| crystal | space group | theory | shear modulus [GPa] |
|---|---|---|---|
| KAuC13ZrF4 | No. 1 | ML-r²SCAN+rVV10 | 60 |
| Ca5Nb20Ir2Pd3 | No. 22 | ML-r2SCAN | 47 |
| Ti4TaMn | No. 12 | ML-r2SCAN | 66 |
| MnFe3Nd3RhO12 | P63/mmc | ML-r²SCAN+U | 76 |